{"formula": "C11H17Br2N3Zn", "sg": "#2", "xc": "ML-r²SCAN+rVV10", "CBM effective mass [mₑ]": 7.9}